Output of a DFT surrogate for possibly hypothetical materials (not simulated directly).

Within ML-r2SCAN, ScB2 on Ga2AsSb(110) is found to have an interface energy of 1.09 J/m².